# Neural-network predictions for materials that may not exist

Ru₂Ta₃ in R-3m
functional: ML-DFT-r2SCAN
ω_p,max: 4.59 eV

I₄Rb₃Tl in I4/mmm
functional: ML-r2SCAN with spin–orbit coupling
valence-band spin-splitting coefficient α: 0.0000 eV Å

GaP(110) (F-43m) with a Ba₂OTe(001) (P4/nmm) overlayer
functional: ML-r2SCAN+rVV10 with HSE06 band edges
CBM of Ba₂OTe relative to GaP: 0.47 eV

HgSbSe in P2₁3
functional: ML-r2SCAN+rVV10
total magnetic moment per atom: 0.000 Bohr magnetons per atom